Predictions of a model fitted to DFT for real and hypothetical materials.

ML-r²SCAN + SOC run on NiLi2GeSe4 in Cm, no. 8 finished: spin splitting Δ_CB = 4.4 meV
ML-r²SCAN + SOC run on Ho2SrB2O7 in Cmcm, no. 63 finished: spin splitting Δ_CB = 0.0 meV
ML-r²SCAN + SOC run on Sc2ZnSe4 in R3m, no. 160 finished: spin splitting Δ_CB = 0.0 meV
ML-r²SCAN + SOC run on ScAg2RbF6 in R-3, no. 148 finished: spin splitting Δ_CB = 0.0 meV
ML-r²SCAN + SOC run on FeIn2NaO5 in P-1, no. 2 finished: spin splitting Δ_CB = 0.0 meV
ML-r²SCAN + SOC run on C9H6PbO3 in P21/m finished: spin splitting Δ_CB = 0.0 meV
ML-r²SCAN + SOC run on CoSi3P3 in P21 finished: spin splitting Δ_CB = 7.1 meV
ML-r²SCAN + SOC run on Nb6Sr10O25 in P-3, no. 147 finished: spin splitting Δ_CB = 0.0 meV
ML-r²SCAN + SOC run on Ga4CaS7 in Pmn2_1, no. 31 finished: spin splitting Δ_CB = 0.0 meV
ML-r²SCAN + SOC run on C2H4N4S in P2_1/c, no. 14 finished: spin splitting Δ_CB = 0.0 meV
ML-r²SCAN + SOC run on lanthanum niobate (LaNbO4) in P2_1/c, no. 14 finished: spin splitting Δ_CB = 0.0 meV
ML-r²SCAN + SOC run on SbGa2S4 in P4/nnc, no. 126 finished: spin splitting Δ_CB = 0.0 meV
ML-r²SCAN + SOC run on BaLi2SiS4 in I-42m, no. 121 finished: spin splitting Δ_CB = 0.0 meV
ML-r²SCAN + SOC run on K4MoO2(PO4)2 in P42/nmc finished: spin splitting Δ_CB = 0.0 meV
ML-r²SCAN + SOC run on Gd2Zn2O5 in P2/m finished: spin splitting Δ_CB = 0.0 meV
ML-r²SCAN + SOC run on Na2Rb2TeSe in P4mm, no. 99 finished: spin splitting Δ_CB = 0.0 meV
ML-r²SCAN + SOC run on SrPdF6 in R-3m finished: spin splitting Δ_CB = 0.0 meV
ML-r²SCAN + SOC run on KLi2BAs2 in C2/c, no. 15 finished: spin splitting Δ_CB = 0.0 meV
ML-r²SCAN + SOC run on SnBaO2 in Pnnm, no. 58 finished: spin splitting Δ_CB = 0.0 meV
ML-r²SCAN + SOC run on K2LiN3H6 in P4_2/m, no. 84 finished: spin splitting Δ_CB = 0.0 meV
ML-r²SCAN + SOC run on Na3Ni3IO8 in R-3m finished: spin splitting Δ_CB = 0.0 meV
ML-r²SCAN + SOC run on Sr2HgTe2F2 in P-4m2 finished: spin splitting Δ_CB = 5.1 meV
ML-r²SCAN + SOC run on Ga2Cs2As2O7 in P-3m1, no. 164 finished: spin splitting Δ_CB = 0.0 meV
ML-r²SCAN + SOC run on CdAu2Se2 in C2/m finished: spin splitting Δ_CB = 0.0 meV
ML-r²SCAN + SOC run on Pt2BeSr2S5 in I-4m2, no. 119 finished: spin splitting Δ_CB = 2.0 meV
ML-r²SCAN + SOC run on LaAsSe2 in Pm, no. 6 finished: spin splitting Δ_CB = 8.4 meV
ML-r²SCAN + SOC run on C12H18Mg3N12O2S4 in P-1, no. 2 finished: spin splitting Δ_CB = 0.0 meV
ML-r²SCAN + SOC run on PuRa2PoO6 in R-3, no. 148 finished: spin splitting Δ_CB = 0.0 meV
ML-r²SCAN + SOC run on Sc2Sr3As4 in C2/m, no. 12 finished: spin splitting Δ_CB = 0.0 meV
ML-r²SCAN + SOC run on AgLaSe2 in P-42_1m, no. 113 finished: spin splitting Δ_CB = 0.1 meV
ML-r²SCAN + SOC run on CuPdLa2O6 in P2_12_12, no. 18 finished: spin splitting Δ_CB = 0.6 meV
ML-r²SCAN + SOC run on Bi2LaCs3Se6 in C2/m, no. 12 finished: spin splitting Δ_CB = 0.0 meV